Approximate values from a learned model for real and hypothetical materials (not simulated directly).

When Te in dilute solid solution in β-W is calculated with ML-r2SCAN, the solution energy referenced to the solute's elemental chemical potential is 3.0 eV. When Al in dilute solid solution in Ru [P63/mmc] is calculated with ML-r2SCAN, the solution energy referenced to the solute's elemental chemical potential is -0.6 eV.